Machine-learning estimates, not calculations

When C2/m Nb2Se(001) on P6/mmm TaB2(10-12) is calculated with estimated r2SCAN+rVV10, the ideal work of separation is 2.11 J m⁻².
We ran estimated r2SCAN+rVV10 on Fm-3m Pt(100) on P4/mmm MnIr(110) and found that its ideal work of separation is 5.24 J m⁻².
We ran estimated r2SCAN+rVV10 on the NbAs<sub>2</sub> (10-1) (C2/m)/YN (100) (Fm-3m) interface (remark: this method failed a lab check: work of separation) and found that its ideal work of separation is 0.99 J m⁻².
When the FeB (001) (Pnma)/YH<sub>2</sub> (110) (Fm-3m) interface is calculated with estimated r2SCAN+rVV10, the ideal work of separation is 1.85 J m⁻².